Estimated by a model fitted to DFT

According to ML-r2SCAN, platinum interstitial migration in wurtzite AlN (+2 charge state) has a migration barrier of 1.68 eV.

According to ML-estimated r2SCAN, migration of the Pt_Nb–V_Nb pair in bcc Nb has a migration barrier of 1.4 eV.

According to ML-predicted r2SCAN, chromium interstitial migration in zinc blende BN (+2 charge state) has a migration barrier of 2.47 eV.

According to surrogate HSE06, iron interstitial migration in bixbyite Sc2O3 (+1 charge state) has a migration barrier of 1.01 eV.

According to ML-estimated r2SCAN, Re migration by the interstitial mechanism in Al2O3 [C2/m] (θ-phase, charge +3) has a migration barrier of 1.48 eV.

At the surrogate r2SCAN level, tin interstitial migration in rhombohedral YOF (neutral) shows a migration barrier of 1.49 eV.

At the ML-estimated r2SCAN level, chromium interstitial migration in rutile TiO2 (+2 charge state) shows a migration barrier of 1.48 eV.

At the ML-predicted HSE06 level, migration of the Nb_Ge–V_Ge pair in rutile GeO2 (-3 charge state) shows a migration barrier of 3.32 eV.

According to surrogate HSE06, aluminum interstitial migration in wurtzite ZnO (+1 charge state) has a migration barrier of 1.11 eV.

According to estimated r2SCAN, Sb migration by the interstitial mechanism in LaAlO3 [R-3c] (rhombohedral, charge +3) has a migration barrier of 1.75 eV.

According to ML-r2SCAN, migration of the Sn_Ta–V_Ta pair in WC-type TaN has a migration barrier of 3.58 eV.

According to estimated HSE06, molybdenum interstitial migration in zinc blende ZnTe (+1 charge state) has a migration barrier of 1.08 eV.

According to ML-r2SCAN, migration of the Ba_Sn–V_Sn pair in rutile SnO2 (-6 charge state) has a migration barrier of 2.94 eV.

At the ML-predicted r2SCAN level, iron interstitial migration in diamond-cubic C (+3 charge state) shows a migration barrier of 2.37 eV.

At the ML-estimated r2SCAN level, migration of the Be_Zr–V_Zr pair in tetragonal ZrO2 (-6 charge state) shows a migration barrier of 2.08 eV.

According to ML-predicted r2SCAN, migration of the Ni_Al–V_Al pair in fcc Al has a migration barrier of 0.91 eV.

According to ML-estimated HSE06, Sr migration by the interstitial mechanism in LiTaO3 [R3c] (rhombohedral, charge +2) has a migration barrier of 1.89 eV.

At the estimated r2SCAN level, fluorine interstitial migration in fluorite-type NiSi2 shows a migration barrier of 0.73 eV.

At the surrogate r2SCAN level, migration of the Zr_C–V_C pair in rock salt TaC shows a migration barrier of 4.2 eV.

According to ML-estimated r2SCAN, Ni migration by the vacancy mechanism in Si [Fd-3m] (diamond-cubic, on Si's site, paired with a vacancy of Si, charge -2) has a migration barrier of 1.47 eV.

According to ML-HSE06, Hf migration by the interstitial mechanism in Si3N4 [P63/m] (β-phase, charge 0) has a migration barrier of 1.03 eV.

At the surrogate r2SCAN level, C migration by the interstitial mechanism in Ga2O3 [C2/m] (β-phase, charge -2) shows a migration barrier of 1.56 eV.

According to ML-predicted r2SCAN, migration of the Mn_Si–V_Si pair in orthorhombic NiSi has a migration barrier of 1.74 eV.

According to ML-predicted r2SCAN, manganese interstitial migration in zinc blende GaSb (+1 charge state) has a migration barrier of 0.41 eV.

According to ML-predicted r2SCAN, manganese interstitial migration in 4H-SiC (+1 charge state) has a migration barrier of 3.32 eV.

At the ML-r2SCAN level, lutetium interstitial migration in polar orthorhombic HfO2 (+1 charge state) shows a migration barrier of 2.26 eV.

At the ML-estimated HSE06 level, antimony interstitial migration in zinc blende AlAs (neutral) shows a migration barrier of 1.06 eV.

At the surrogate HSE06 level, tantalum interstitial migration in orthorhombic Si2N2O (+1 charge state) shows a migration barrier of 0.9 eV.

According to ML-estimated HSE06, migration of the B_Y–V_Y pair in bixbyite Y2O3 (-3 charge state) has a migration barrier of 2.26 eV.

According to ML-estimated r2SCAN, migration of the Sr_B–V_B pair in zinc blende BAs (-4 charge state) has a migration barrier of 3.96 eV.

According to estimated r2SCAN, migration of the S_Co–V_Co pair in hcp Co has a migration barrier of 0.81 eV.

At the ML-r2SCAN level, migration of the I_O–V_O pair in rock salt MgO (+1 charge state) shows a migration barrier of 4.54 eV.